Estimated by a model fitted to DFT

gallium phosphate (10-12) on top of silver cobalt oxide (0001) / estimated r2SCAN+rVV10 / interface separation energy 1.39 J m⁻²